Approximate values: calculated results with some random noise added.

Here the energy relative to the main interface site (in place of P, in the interior of In0.5Al0.5P) for N in place of P at the interface of In0.5Al0.5P on In0.5Ga0.5P(001) (1.55×10¹⁴ per cm²) is given by approximate HSE06 hybrid DFT as about 0.0 eV.
Result for Al substituting for Ga or In at the In$_{0.25}$Ga$_{0.75}$As/GaAs(001) interface (1.56×10¹⁴ per cm²), approximate r2SCAN meta-GGA level, energy relative to the main interface site (in place of Ga, in the second atomic layer of In0.25Ga0.75As): -0.01 eV.
Going by approximate r2SCAN meta-GGA, the energy relative to the main interface site (in place of P, in the interior of In0.5Ga0.5P) for N substituting for As or P at the In$_{0.5}$Ga$_{0.5}$P/GaAs(001) interface (1.56×10¹⁴ per cm²) should be about 0.0 eV.
Property: energy relative to the main interface site (in place of Ge, in the first atomic layer of Si0.5Ge0.5); system: Se_Ge or Se_Si at the Si$_{0.5}$Ge$_{0.5}$/Si(110) interface (1.19×10¹⁴ per cm²) (remark: the alloy is an ordered stand-in); approximate r2SCAN meta-GGA value: about 0.0 eV.
For substitutional Bi on the Ge site at the GaAs/Ge(110) interface (1.46×10¹⁴ per cm²), we find the approximate HSE06 hybrid DFT energy relative to the main interface site (in place of Ge, in the first atomic layer of Ge) to be 0.01 eV.
For the energy relative to the main interface site (in place of N, in the first atomic layer of Al0.25Ga0.75N) of substitutional P on the N site at the Al$_{0.25}$Ga$_{0.75}$N/GaN(0001) interface (2.85×10¹⁴ per cm²), approximate r2SCAN meta-GGA yields 0.12 eV.
The approximate r2SCAN meta-GGA prediction for the energy relative to the main interface site (in place of Ge, in the sixth atomic layer of Si0.75Ge0.25) of B_Ge or B_Si at the interface between Si and the Si$_{0.75}$Ge$_{0.25}$(001) substrate (1.66×10¹⁴ per cm²) (remark: the alloy is an ordered stand-in) is about -0.02 eV.
If approximate r2SCAN meta-GGA is used for substitutional Se on the Sb site at the InAs/GaSb(001) interface (1.33×10¹⁴ per cm²), the resulting energy relative to the main interface site (in place of Sb, in the interior of GaSb) is about 0.21 eV.
For Te in place of Ge or Si at the interface of Ge on Si(001) (1.69×10¹⁴ per cm²), approximate HSE06 hybrid DFT gives the energy relative to the main interface site (in place of Si, in the second atomic layer of Si) as about -0.07 eV.
For the Cl interstitial at the interface between GaP and the Si(001) substrate (1.69×10¹⁴ per cm²), approximate r2SCAN meta-GGA gives the energy relative to the main interface site (as an interstitial, in the interface) as 0.0 eV.
If you need the energy relative to the main interface site (in place of N, in the interior of AlN) for substitutional O on the N site at the AlN/GaN(0001) interface (2.85×10¹⁴ per cm²), approximate HSE06 hybrid DFT gives 0.42 eV.
Note that the approximate HSE06 hybrid DFT energy relative to the main interface site (in place of Al, in the interior of In0.5Al0.5As) for Mg substituting for Al or In at the In$_{0.5}$Al$_{0.5}$As/InP(001) interface (1.43×10¹⁴ per cm²) is about -0.05 eV.
